Estimates from a network trained on simulations:

ML-r²SCAN+rVV10 run on AgCd2InS4 in I-42m, tetragonal finished: mean linear thermal expansion at 300 K = 3.5 ppm/K
ML-r²SCAN, quasi-harmonic to first order run on GdGaO3 in R-3c finished: mean linear thermal expansion at 300 K by r2SCAN = 9.0 10⁻⁶/K
ML-DFT-r2SCAN run on Ca2O6W in C2/c, monoclinic finished: mean linear thermal expansion at 300 K = 11.1 ppm/K
ML-DFT-r2SCAN run on Zn6P3N in P42/nmc finished: mean linear thermal expansion at 300 K = 13.2 ppm/K
ML-r²SCAN, quasi-harmonic to first order run on As3C6CrNb2 in R-3m, rhombohedral finished: mean linear thermal expansion at 300 K by r2SCAN = 5.9 10⁻⁶/K
ML-DFT-r2SCAN run on Mo2RuSi3 in Pm-3n, cubic finished: mean linear thermal expansion at 300 K = 7.4 ppm/K
ML-r²SCAN, quasi-harmonic to first order run on Ca3In12Sn in P4/mmm, tetragonal finished: mean linear thermal expansion at 300 K by r2SCAN = 22.4 10⁻⁶/K
ML-DFT-r2SCAN run on LuN6O8Ti8Zr8 in R3m, rhombohedral finished: mean linear thermal expansion at 300 K = 7.2 ppm/K
ML-DFT-r2SCAN run on Ga5La3Nd2O15 in P-1, triclinic finished: mean linear thermal expansion at 300 K = 8.4 ppm/K
ML-r²SCAN, quasi-harmonic to first order run on Pd17Sc2 in Imm2, orthorhombic finished: mean linear thermal expansion at 300 K by r2SCAN = 11.8 10⁻⁶/K
ML-r²SCAN, quasi-harmonic to first order run on AgCaInY in F-43m, cubic finished: mean linear thermal expansion at 300 K by r2SCAN = 16.8 10⁻⁶/K
ML-r²SCAN, quasi-harmonic to first order run on FeIrNiV in Pmmm, orthorhombic finished: mean linear thermal expansion at 300 K by r2SCAN = 9.1 10⁻⁶/K
ML-r²SCAN+rVV10 run on Ho3Y in Fmmm, orthorhombic finished: mean linear thermal expansion at 300 K = 9.4 ppm/K
ML-r²SCAN, quasi-harmonic to first order run on NiPt2 in Pa-3, cubic finished: mean linear thermal expansion at 300 K by r2SCAN = 10.5 10⁻⁶/K
ML-r²SCAN+U run on MoNb2O7 in P1, triclinic finished: mean linear thermal expansion at 300 K = 3.6 ppm/K
ML-r²SCAN, quasi-harmonic to first order run on Ba3LaCuAs4 in P-4b2 finished: mean linear thermal expansion at 300 K by r2SCAN = 14.8 10⁻⁶/K
ML-r²SCAN+rVV10, quasi-harmonic to first order run on AlBa2Ge2Li in Ibam, orthorhombic finished: mean linear thermal expansion at 300 K by r2SCAN = 16.4 10⁻⁶/K
ML-r²SCAN, quasi-harmonic to first order run on Ge9Rh2 in P2_1/c, monoclinic finished: mean linear thermal expansion at 300 K by r2SCAN = 10.2 10⁻⁶/K
ML-r²SCAN, quasi-harmonic to first order run on As14Ge2Ni15Sb in P4/n, tetragonal finished: mean linear thermal expansion at 300 K by r2SCAN = 12.0 10⁻⁶/K
ML-DFT-r2SCAN run on AgHf3N in Cmcm, orthorhombic finished: mean linear thermal expansion at 300 K = 7.6 ppm/K
ML-r²SCAN, quasi-harmonic to first order run on Ca2LiSi in P2_1/m, monoclinic finished: mean linear thermal expansion at 300 K by r2SCAN = 18.4 10⁻⁶/K
ML-r²SCAN, quasi-harmonic to first order run on Er2Mo3P3Si in P2_1/c, monoclinic finished: mean linear thermal expansion at 300 K by r2SCAN = 7.6 10⁻⁶/K
ML-r²SCAN+rVV10 run on La3ScTe6 in C2, monoclinic finished: mean linear thermal expansion at 300 K = 11.3 ppm/K
ML-DFT-r2SCAN run on HfLaRh in Pnma, orthorhombic finished: mean linear thermal expansion at 300 K = 8.8 ppm/K